Estimates from a network trained on simulations (not calculations):

crystal, symmetry, method, result
Nb2AlCo3, "P63/mmc, hexagonal", ML-DFT-r2SCAN, shear modulus G 79 GPa
In2V2O7, "Fd-3m, cubic", ML-r²SCAN+U+rVV10, E_form -2.20 eV per atom